Estimated by a model fitted to DFT

estimated HSE06 gives Ge migration by the interstitial mechanism in Y2O3 in Ia-3 (bixbyite, charge +2) a hopping barrier for long-range diffusion of 1.68 eV.
ML-estimated HSE06 gives the F_P-F_P complex in zinc-blende InP a binding energy of the complex formed via F_P(0) + F_P(0) → F_P–F_P(0) of 0.98 eV.
ML-estimated HSE06 predicts that mobile interstitial Fe with charge +2 in GaAs in F-43m (zinc-blende) has a migration barrier of 0.63 eV.
estimated r2SCAN gives C hopping via vacancies in Si2N2O in Cmc21 (orthorhombic, on N's site, paired with a vacancy of N, charge 0) a migration barrier of 4.6 eV.
estimated HSE06 gives the nearest-neighbour pair of a single B atom replacing Ga and one Cl atom in place of a host O atom in beta-Ga2O3 in C2/m a binding energy (attraction positive) for B_Ga(+1) + Cl_O(+1) → B_Ga–Cl_O(+2) of 0.39 eV.
estimated HSE06 predicts that the first-neighbour pair formed by an empty Si lattice site and Cr at an interstitial site in beta-Si3N4 in P63/m (remark: shallow levels aren't counted) has a CBM-referenced depth of ε(+2/+1) of 5.02 eV.
surrogate HSE06 gives the first-neighbour pair formed by an extra C atom between lattice sites and Be on the Ti sublattice in anatase TiO2 a binding energy in the neutral charge state of 6.4 eV.
ML-HSE06 gives substitutional Be on the Hf site and the Hf vacancy side by side in polar orthorhombic HfO2 (remark: shallow levels aren't counted) a ε(0/-1) above the valence band maximum of 1.58 eV.
surrogate r2SCAN predicts that migration of interstitial Cr in ZrO2 in P42/nmc (tetragonal, charge +2) has a rate-limiting migration barrier of 2.2 eV.
ML-HSE06 gives Na on Cu's site next to W on Cu's site in cuprite Cu2O (remark: shallow levels aren't counted) a transition level for +1/0 relative to the VBM of 1.57 eV.
ML-estimated HSE06 predicts that the As_N-Li_Al complex in wurtzite AlN has a complex binding energy for total charge -2 of 0.43 eV.
ML-estimated HSE06 gives a S_N substitution next to an extra, interstitial Mn atom in cubic BN a Fermi-level-dependent binding energy at the conduction band's bottom of 1.3 eV.
ML-HSE06 predicts that Fe on La's site next to interstitial Li in rhombohedral LaAlO3 in R-3c has a complex binding energy, Fe_La(-3) + Li_i(+1) → Fe_La–Li_i(-2) of 1.28 eV.
estimated HSE06 gives the 1NN complex of Al at a site normally held by Zn with Ga occupying one Te site in ZnTe in F-43m (remark: shallow levels aren't counted) a (+1/0) level measured from the valence band maximum of 0.15 eV.
ML-estimated HSE06 predicts that the nearest-neighbour pair of a single Be atom replacing Mo and substitutional Hf on the Mo site in 2H-MoS2 has a binding energy (positive if they attract) (between neutral defects) of 0.89 eV.
ML-HSE06 predicts that the Al_In-Ca_In pair in CuAu-type InGaAs2 (an ordered alloy) has a neutral binding energy of 0 eV.